Predictions of a model fitted to DFT for materials that may not exist (not simulated directly):

Within ML-r2SCAN+rVV10, EuSnAs (space group P4/nmm) is found to have a plasma energy of 3.63 eV.